Estimated by a model fitted to DFT

compound & functional & remark & work of separation [J/m²] \\
\hline
Pm-3m TiRu(100) on P42/nmc HfO2(001) & ML-predicted r2SCAN+rVV10 & this method failed a lab check: work of separation & 2.42 \\
orthorhombic Rb$_{2}$ZnCl$_{4}$(010) on hexagonal MoTe$_{2}$(0001) & ML-predicted r2SCAN+rVV10 & - & 0.17 \\
BiOCl(001)–Fe(110) interface & ML-predicted r2SCAN+rVV10 & this method failed a lab check: a work of adhesion's change between two substrates & 0.71 \\
P6/mmm TaB2(0001) on I4/mmm Ca4P2O(001) & ML-predicted r2SCAN+rVV10 & this method failed a lab check: work of separation & 1.44 \\
tetragonal WSi$_{2}$(001) on orthorhombic AuSn$_{4}$(110) & ML-predicted r2SCAN+rVV10 & - & 1.62 \\
monoclinic ZnWO$_{4}$(110) on rhombohedral NaTmS$_{2}$(0001) & ML-predicted r2SCAN+rVV10 & - & 0.64 \\
WB(112)–Y(0001) interface & ML-predicted r2SCAN+rVV10 & this method has passed no lab check, and failed one on pairs that react & 3.69 \\
cubic TiPtSn(110) on cation-ordered rock-salt Li$_{3}$NbO$_{4}$(110) & ML-predicted r2SCAN+rVV10 & - & 1.13 \\
MoSi2-type TaNi$_{2}$(001) on cubic HfN(100) & ML-predicted r2SCAN+rVV10 & - & 4.22 \\
Pm-3m SrTiO3(100) on I4/mmm Rb2CaH4(001) & ML-predicted r2SCAN+rVV10 & - & 0.66 \\
bcc Ta(100) on orthorhombic TlAgTe(001) & ML-predicted r2SCAN+rVV10 & this method failed a lab check: work of separation & 2.15 \\
I4/mmm NbPd3(112) on Pm-3m TbZn(110) & ML-predicted r2SCAN+rVV10 & - & 3.29 \\
orthorhombic Zn$_{2}$SnO$_{4}$(001) [spinel (100)] on rhombohedral NaRhO$_{2}$(10$\bar{1}$4) & ML-predicted r2SCAN+rVV10 & - & 2.41 \\
orthorhombic V$_{2}$B$_{3}$(010) on hexagonal YGa$_{2}$(0001) & ML-predicted r2SCAN+rVV10 & - & 3.28 \\
monoclinic Co$_{2}$Al$_{9}$(001) on CsCl-type HoHg(110) & ML-predicted r2SCAN+rVV10 & - & 2.42 \\
body-centered tetragonal In(101) on rhombohedral BaTiF$_{6}$(01$\bar{1}$2) & ML-predicted r2SCAN+rVV10 & this method failed a lab check: work of separation & 0.31 \\
Pmmn TaNi3(010) on I4/m Ta4N5(100) & ML-predicted r2SCAN+rVV10 & - & 3.8 \\
Ti-terminated Ti$_{2}$SC(0001)–Cu$_{3}$Au(111) interface & ML-predicted r2SCAN+rVV10 & this method has passed no lab check, and failed one on pairs that react & 3.88 \\
P63/mmc Dy(10-10) on Pm-3m TmAu(100) & ML-predicted r2SCAN+rVV10 & - & 2.8 \\
cubic Sr$_{3}$SnO(110) on monoclinic NbAs$_{2}$(001) & ML-predicted r2SCAN+rVV10 & - & 1.78 \\
cubic LuPd(110) on C15 YNi$_{2}$(100) & ML-predicted r2SCAN+rVV10 & - & 2.94 \\
monoclinic Pt$_{6}$Si$_{5}$(001) on tetragonal SrAu$_{2}$O$_{4}$(100) & ML-predicted r2SCAN+rVV10 & this method failed a lab check: work of separation & 3.99 \\
tetragonal Zr$_{5}$Te$_{4}$(110) on fcc Ni(111) & ML-predicted r2SCAN+rVV10 & - & 2.13 \\
Al-terminated Ti$_{3}$AlC$_{2}$(0001)–Ca(001) interface & ML-predicted r2SCAN+rVV10 & this method has passed no lab check, and failed one on pairs that react & 1.68 \\